# Learned estimates of DFT results for known or invented materials

When Sr₃Zn₃SiAg₃Sn₂ (#147) is calculated with ML-r2SCAN, the plasma frequency is 3.3 eV.

We ran ML-r2SCAN on AlPr₆Si₁₈P₂ (#156) and found that its plasma frequency is 3.1 eV.

When Ta₃CrRa₄O₁₂ (#229) is calculated with ML-r²SCAN+U, the plasma frequency is 2.2 eV.

When Sc2AsS (R3m) is calculated with ML-r2SCAN, the plasma frequency is 3.5 eV.

We ran ML-r2SCAN on GaHf (#194) and found that its plasma energy in r2SCAN is 4.2 eV.

We ran ML-r²SCAN, from the Fermi surface on TaCdBa₂O₆ (#225) and found that its mean plasma frequency is 2.2 eV.

When Mo₃Sc₂ (#139) is calculated with ML-r2SCAN, the plasma frequency is 3.9 eV.

We ran ML-r²SCAN, from the Fermi surface on K₃Zr₃N (#227) and found that its mean plasma frequency is 1.7 eV.

When Al₅Rh₆Ni (#65) is calculated with ML-r2SCAN, the plasma frequency is 3.2 eV.

When MnAgAu2 (P4/mmm) is calculated with ML-r2SCAN, the plasma frequency is 6.6 eV.

When Pt₇Ga₅Zn₃Sc₂ (#129) is calculated with ML-r2SCAN, the plasma frequency is 4.2 eV.

When CaScTiPt2 (I-4m2) is calculated with ML-r2SCAN, the plasma frequency is 2.8 eV.

When Si₄Pt₃As₈ (#115) is calculated with ML-r2SCAN, the plasma frequency is 2.6 eV.

When Sc8Zn2RuRh (Cmmm) is calculated with ML-r2SCAN, the plasma frequency is 2.1 eV.

We ran ML-r2SCAN on MgGa₇Si₁₂Rh₆S₁₅ (#3) and found that its plasma frequency is 1.4 eV.

We ran ML-r2SCAN on ordered Sr₃Mg₀.₅Zn₀.₅ (#215) and found that its plasma frequency is 2.3 eV.

We ran ML-r2SCAN on Ga₃Mg₂NiTi₃ (#131) and found that its plasma frequency is 2.1 eV.

We ran ML-r2SCAN on ordered In₃.₅Ga₀.₅Sn₇Pt₇ (#44) and found that its plasma frequency is 4.4 eV.

When BiTa₅₆Zr₈Sb₇Se₈ (#12) is calculated with ML-r2SCAN, the plasma frequency is 2.2 eV.

We ran ML-r2SCAN on AlPtRu₂ (#166) and found that its plasma frequency is 5.7 eV.

When Al₃PtCo (#156) is calculated with ML-r2SCAN, the plasma frequency is 4.5 eV.

When SiBi₂As₄P₂Pd₁₈ (#8) is calculated with ML-r2SCAN, the plasma frequency is 3.2 eV.

We ran ML-r2SCAN on Rh₂Ni₁₂Mn₃Y₃ (#123) and found that its plasma frequency is 3.0 eV.

We ran ML-r2SCAN on F₃RhPdAuZn₃ (#174) and found that its plasma frequency is 3.7 eV.

We ran ML-r2SCAN on Ir₃Fe₃Si₂ (#160) and found that its plasma frequency is 4.2 eV.

When WRu2Pt4 (P-3m1) is calculated with ML-r2SCAN, the plasma frequency is 5.6 eV.

When Sn₂PtPdBa (#119) is calculated with ML-r2SCAN, the plasma frequency is 4.8 eV.

We ran ML-r2SCAN on Sc₃MgLa₂Ge₄ (#7) and found that its plasma frequency is 1.6 eV.

We ran ML-r2SCAN on TiIrAu (C2/m) and found that its plasma frequency is 3.6 eV.

When YSb9Os2Pb12 (R-3m) is calculated with ML-r2SCAN, the plasma frequency is 2.0 eV.

When Sr6Li2CoPt3 (Cmce) is calculated with ML-r2SCAN, the plasma frequency is 1.7 eV.

We ran ML-r2SCAN on Au₁₉PdZn₃VMg (#6) and found that its plasma frequency is 4.3 eV.